Calculated results with some random noise added

Within approximate HSE06, a S_O substitution next to an extra, interstitial N atom in monoclinic HfO2 (remark: S_O–N_i(+5) can rearrange into a lower defect; S_O–N_i(+5) may not be converged; S_O–N_i can rearrange into a lower defect; N_i can rearrange into a lower defect; a level of S_O–N_i may be missing) is found to have an association energy for S_O(+2) + N_i(+3) → S_O–N_i(+5) of 0.59 eV.

Within approximate HSE06, tin in place of one aluminum atom in alpha-Al2O3 is found to have a thermodynamic +1/-1 level above the valence band of 5.82 eV.